# ML estimates for real and hypothetical materials (not calculations)

CdFe3Ni3P4 (P2/c, #13); ML-r²SCAN; largest atomic moment: 2.12 μB